Surrogate-model predictions

ferroelectric orthorhombic hafnia, lutetium–niobium complex (Lu_Hf–Nb_Hf)
functional: ML-hybrid DFT (HSE06)
pair binding energy for (Lu_Hf–Nb_Hf)⁻ from Lu_Hf⁻ + Nb_Hf⁰ (positive = bound): 0.09 eV

zinc-blende gallium(III) arsenide (F4̄3m), iron–yttrium complex (Fe_Ga–Y_Ga)
functional: ML-hybrid DFT (HSE06)
pair binding energy for (Fe_Ga–Y_Ga)⁰ from Fe_Ga⁰ + Y_Ga⁰ (positive = bound): 0.09 eV